{"formula": "Y2(TeS3)Br2", "sg": "Pccn", "case": "Br migration by the vacancy mechanism, charge: -1, path: the easiest", "xc": "ML-r2SCAN+rVV10 on a learned potential's paths", "barrier height for migration [eV]": 0.95}